Output of a DFT surrogate for known or invented materials (not first-principles results):

ML-DFT-r2SCAN gives amorphous Ni₇₀Zr₃₀ alloy (at.%) (remark: a learned potential made the glass) a ΔE_form of -0.32 eV/atom.
ML-DFT-r2SCAN predicts that ScRuCu2 in P4/mmm (remark: without LO-TO splitting) has a top zone-centre optical mode of 265 cm^-1.
ML-DFT-r2SCAN predicts that TiIr₃ in contact with Si(100), with segregated Ge has an interfacial energy of 0.03 J/m^2.
ML-r2SCAN+rVV10 gives K2YBiTe4 in P2/m a mh* of 0.79 m₀.
ML-DFT-r2SCAN gives La₂ZrN₂Te₂ in #139 a CBM effective mass of 0.38 m₀.
ML-r2SCAN+rVV10 gives a MnBrCl(110) slab in #63 a specific surface energy of 0.29 J/m^2.
ML-DFT-r2SCAN gives Ca₃NiN in #63 a formation enthalpy of -0.45 eV/atom.
an ML model of a dielectric-dependent hybrid + SOC predicts that the SrZrO₃/Ba₀.₅Sr₀.₅GeO₃ interface, (001) orientation, at the in-plane lattice constant of PrScO₃ (remark: this method failed a lab check) has a conduction-band edge of Ba₀.₅Sr₀.₅GeO₃ above that of SrZrO₃ of -3.51 eV.
ML-r2SCAN+rVV10 gives a Re₂SeTe₃(100) slab in #2 an ionization energy of 4.84 eV.
ML-DFT-r2SCAN gives a-Si₀.₅₂Ti₀.₄₈O₁.₀₆₃N₀.₆₂₄ (remark: a learned potential made the glass) a predicted Eg (with band tails) of 1.92 eV.
ML-DFT-r2SCAN gives a neutral carbon-site vacancy in SrMg₃(CO₃)₄ in #155 (under carbon-rich conditions) a formation energy E_f of 7.21 eV.
ML-HSE06 + SOC gives the AlGaN (Al fraction 0.0625)/In₀.₁₂₅Al₀.₁₈₇₅Ga₀.₆₈₇₅N interface, (0001) orientation, at the in-plane lattice constant of GaN (remark: this method failed a lab check) a conduction-band edge of In₀.₁₂₅Al₀.₁₈₇₅Ga₀.₆₈₇₅N above that of Al₀.₀₆₂₅Ga₀.₉₃₇₅N of -0.22 eV.